Properties predicted by machine learning for materials that may not exist (not simulated directly).

Formula & Symmetry & System & Theory & Valence band maximum below the vacuum level [eV] \\
\hline
yttrium orthovanadate & P3m1, trigonal & (0001) facet & ML-r2SCAN & 7.80 \\
RbCaN & P4/nmm, tetragonal & (0 0 1) facet & ML-r2SCAN & 1.40 \\
PbSnO₂F₄ & P1̄, triclinic & (1 1̄ 2) facet & ML-r2SCAN & 8.94 \\
Hf₃Si₃As₂Au₆S₁₂ & P4₂/mnm, tetragonal & (2 2 1) facet & ML-r²SCAN+rVV10 & 5.52 \\
Al₆UO₁₂ & C2/m, monoclinic & (2 0 1) facet & ML-r2SCAN & 7.42 \\
Al3In2Ga5Sb10 & Cmce & (010) surface & ML-r2SCAN & 4.75 \\
LiPaUO₆ & P321, trigonal & (101̄1) facet & ML-r²SCAN+rVV10 & 6.80 \\
Zr6Si2O15 & Cm & (001) surface & ML-r2SCAN & 5.32 \\